La3NdGa4Si4O8 (P-3m1), (10-10) surface; an ML model of the study of adsorption in HSE06 (starting from r2SCAN's structures); adsorption energy of OH by HSE06: -1.11 eV
crystalline V3ScC4/a-ZrO2, interfacial oxygen 7 nm⁻²; ML-r2SCAN (remark: a learned potential made the glass); unrelaxed work of separation: 3.56 J/m²
P4/nmm Ba2OTe(001) on P63/mmc WS2(0001); ML-r2SCAN+rVV10 (remark: this method failed a lab check); work of separation: 0.35 J/m²
Ca2RuO5 (C2, #5); ML-r2SCAN; electronic permittivity by r2SCAN: 5.08
CaZn2(PO4)2·4H2O (Pc, #7); ML-r2SCAN; hole mass: 11.0 m_e
YSc3Se6 (P21/m, #11), Sr_Se; ML-HSE06 (remark: further charges may be stable); transition level above valence band (0/-1): 1.27 eV
GeTeSe glass (atomic ratio Ge:Te:Se = 8:22:70); ML-r2SCAN+rVV10 (remark: a learned potential made the glass); density: 4.63 g/cm³
largely disordered Re3Y/a-HfO2, interfacial oxygen 4.5 nm⁻²; ML-r2SCAN (remark: a learned potential made the glass; this method failed a lab check); effective work function: 3.76 eV
junction between Zn0.625Mg0.375S0.9375Te0.0625 and InxGa1−xP (x = 0.75) grown on InP(001); ML-HSE06 + spin-orbit coupling (remark: this method failed a lab check); hole barrier from the first layer into the second: -0.67 eV
body-centered cubic Ga (Im-3m, #229), dilute solid solution of molybdenum; ML-r2SCAN; heat of solution from its element: 0.15 eV
HgZn2S3 (Cc, #9), F_S; an ML model of the study of a defect (r2SCAN+rVV10, against HSE06's band edges) (remark: further charges may be stable); defect's formation energy in mid-gap, under the growth that favours it: 0.82 eV
In0.0625Al0.9375N/In0.1875Al0.8125N on Al0.6875Ga0.3125N(0001); ML-HSE06 + spin-orbit coupling (remark: this method failed a lab check); electron barrier from the first layer into the second: -0.75 eV
CaHfSi2O7 (C2, #5); ML-r2SCAN; static dielectric constant: 11.2
AgInW2O8(1 1 0) surface (C2, #5); ML-r2SCAN; surface energy: 0.64 J/m2
K2Cd6O7 (P42nm, #102); ML-r2SCAN+rVV10 (remark: without LO-TO splitting); highest zone-center phonon frequency: 567 cm-1
BaTi2O5 (Pnma, #62), Pm_Ba; ML-HSE06 (remark: further charges may be stable; 4f levels left out); transition level above valence band (+1/0): 4.08 eV